Surrogate-model predictions

Calculations on a Pm-3m Pd3Sn(100)/Cmcm ZrSi2(010) stack with ML-r2SCAN+rVV10 yield a work of interfacial separation of 4.36 J/m^2.